Estimates for ideal, clean interfaces

{"formula": "orthorhombic Fe3Al2Si4(001)/β-W(111)", "xc": "estimated r2SCAN+rVV10", "work of separation [J m⁻²]": 5.32}
{"formula": "B2 HoMg(100)/cubic TmAu(100)", "xc": "estimated r2SCAN+rVV10", "work of separation [J m⁻²]": 2.78}
{"formula": "cubic PtSn2(110)/tetragonal Sr3Ti2O7(001)", "xc": "estimated r2SCAN+rVV10", "remark": "this method failed a lab check: work of separation", "work of separation [J m⁻²]": 0.67}
{"formula": "hexagonal AlB2(10-12)/cubic SrTe(100)", "xc": "estimated r2SCAN+rVV10", "remark": "this method failed a lab check: work of separation", "work of separation [J m⁻²]": 0.69}
{"formula": "orthorhombic YSi(111)/cubic LiBr(110)", "xc": "estimated r2SCAN+rVV10", "remark": "this method failed a lab check: work of separation", "work of separation [J m⁻²]": 0.71}
{"formula": "tetragonal NbAs(001)/tetragonal Hf3Te2(001)", "xc": "estimated r2SCAN+rVV10", "work of separation [J m⁻²]": 1.75}
{"formula": "Fm-3m Mg2Si(110) on Ama2 Sr2GeSe4(100)", "xc": "estimated r2SCAN+rVV10", "work of separation [J m⁻²]": 0.69}
{"formula": "tetragonal PtS(101)/rhombohedral NaTmS2(10-14)", "xc": "estimated r2SCAN+rVV10", "work of separation [J m⁻²]": 0.84}
{"formula": "trigonal Ti3O(0001)/tetragonal CuAu(101)", "xc": "estimated r2SCAN+rVV10", "work of separation [J m⁻²]": 4.08}
{"formula": "cubic TiN(100)/cubic SrTl(111)", "xc": "estimated r2SCAN+rVV10", "work of separation [J m⁻²]": 0.96}
{"formula": "FeB-type ZrGe(001)/rhombohedral NaYS2(0001)", "xc": "estimated r2SCAN+rVV10", "remark": "this method failed a lab check: work of separation", "work of separation [J m⁻²]": 0.95}
{"formula": "R-3c Ni3C(10-14) on I4/mcm TiSb2(101)", "xc": "estimated r2SCAN+rVV10", "work of separation [J m⁻²]": 3.38}